{"formula": "SrTi0.25Hf0.75O3/Na0.5K0.5NbO3 heterojunction, coherently strained to (001)-oriented SrTiO3", "xc": "an ML model of a dielectric-dependent hybrid + SOC", "remark": "this method failed a lab check", "valence band offset of SrHf0.75Ti0.25O3 with respect to K0.5Na0.5NbO3 [eV]": -0.23}
{"formula": "LaScO3/SrSn0.75Zr0.25O3 heterojunction, coherently strained to (001)-oriented SrZrO3", "xc": "an ML model of a dielectric-dependent hybrid + SOC", "remark": "this method failed a lab check", "valence band offset of LaScO3 with respect to SrZr0.25Sn0.75O3 [eV]": 0.56}